Neural-network predictions for real and hypothetical materials.

Within ML-HSE06 + SOC, the interface of InP with In0.75Al0.25As0.625P0.375 grown on ZnSe(001) (remark: this method failed a lab check) is found to have a valence band lineup (InP measured from In0.75Al0.25As0.625P0.375) of -0.2 eV.

Within ML-r²SCAN with HSE06 band edges, the 3C-SiC(001)–W2B interface (remark: this method failed a lab check) is found to have a ΦBn of 0.5 eV.

cubic Sc4K8Si2Se9S5 [P-43n, no. 218] (temperature: 300) was studied in ML-r²SCAN+rVV10, where its r2SCAN-BTE orientationally averaged lattice thermal conductivity at 300 K in the isotopically pure limit equals 0.5 W m⁻¹ K⁻¹.

Within ML-r²SCAN+rVV10, As and In on each other's sites in Sn2AsInS5 [Cmc21] (charge: 0) is found to have an antisite pair formation energy (nearby sites) of 0.3 eV.

glassy TeO2-Bi2O3-Al2O3 (molar ratio 56.1:23.7:20.1) was studied in ML-r2SCAN meta-GGA (remark: a learned potential made the glass), where its low-frequency dielectric constant equals 18.

ScCo on CdS(0001) was studied in ML-r2SCAN meta-GGA, where its interfacial energy γ equals -1.0 J/m2.

Within ML-r2SCAN meta-GGA, amorphous Cu47Zr35W18 (remark: a learned potential made the glass) is found to have an energy of formation of 0.1 eV atom⁻¹.

Within ML-r2SCAN meta-GGA, paired Ir-on-La and La-on-Ir antisites in monoclinic Pt2IrRhLa8 [P2/m, no. 10] (charge: 0) is found to have an antisite pair formation energy (nearby sites) of 4.3 eV.